Task: estimate the ML-r²SCAN result for monoclinic AlTiV2O6 [C2/m, monoclinic].
Answer: Curie Weiss temperature -294 K

Task: estimate the ML-r²SCAN result for orthorhombic FeAlRh [Pmmm, orthorhombic].
Answer: states at Fermi level 0.39 per eV per atom